Estimated by a model fitted to DFT

With surrogate r2SCAN+rVV10, we obtain for I4/mmm Sr3Ti2O7(001) on P-3m1 Sm2O2S(01-11) an ideal work of separation (W_sep) of 0.97 J/m2.
Calculations on a film of YMg (100) on MgS (100) with surrogate r2SCAN+rVV10 (remark: this method failed a lab check: work of separation) yield an ideal work of separation (W_sep) of 1.53 J/m2.
Calculations on a film of MgB₉N (0001) on Si (100) with surrogate r2SCAN+rVV10 yield an ideal work of separation (W_sep) of 2.52 J/m2.
With surrogate r2SCAN+rVV10, we obtain for a film of V₂C (110) on LaInO₃ (001) (remark: this method failed a lab check: work of separation) an ideal work of separation (W_sep) of 3.41 J/m2.
Calculations on a film of VH₂ (110) on Ta₂B (001) with surrogate r2SCAN+rVV10 yield an ideal work of separation (W_sep) of 3.78 J/m2.
Calculations on P21/c Pt5Se4(001) on P213 RuGe(110) with surrogate r2SCAN+rVV10 (remark: this method failed a lab check: work of separation) yield an ideal work of separation (W_sep) of 1.62 J/m2.
With surrogate r2SCAN+rVV10, we obtain for a film of AlNbO₄ (110) on Ba₃SiO₅ (112) an ideal work of separation (W_sep) of 1.06 J/m2.
Calculations on a film of TaB₂ (10-11) on RbO (011) with surrogate r2SCAN+rVV10 (remark: this method failed a lab check: work of separation) yield an ideal work of separation (W_sep) of 0.49 J/m2.
With surrogate r2SCAN+rVV10, we obtain for Pm-3m FeNi3(110) on I4/m Nb5Se4(100) an ideal work of separation (W_sep) of 2.44 J/m2.
With surrogate r2SCAN+rVV10, we obtain for Pnma Cr3C(010) on Pnma GdGaO3(110) (remark: this method failed a lab check: work of separation) an ideal work of separation (W_sep) of 3.37 J/m2.
Calculations on a film of Ca₂Pt₃O₈ (0001) on MgRh₂O₄ (111) with surrogate r2SCAN+rVV10 yield an ideal work of separation (W_sep) of 2.53 J/m2.
Calculations on a film of MoC (10-10) on AlTaO₄ (001) with surrogate r2SCAN+rVV10 (remark: this method failed a lab check: work of separation) yield an ideal work of separation (W_sep) of 0.89 J/m2.
With surrogate r2SCAN+rVV10, we obtain for I41/amd YSi2(101) on F-43m ScPdSb(110) (remark: this method failed a lab check: work of separation) an ideal work of separation (W_sep) of 1.87 J/m2.
With surrogate r2SCAN+rVV10, we obtain for a film of Nb₃Pt (100) on VRh₃ (100) an ideal work of separation (W_sep) of 5.58 J/m2.
With surrogate r2SCAN+rVV10, we obtain for Fm-3m Th(100) on P21/m Nb2Se3(10-1) an ideal work of separation (W_sep) of 1.8 J/m2.
With surrogate r2SCAN+rVV10, we obtain for P6/mmm ScB2(11-20) on Pm-3m SrMnO3(100) (remark: this method failed a lab check: work of separation) an ideal work of separation (W_sep) of 3.75 J/m2.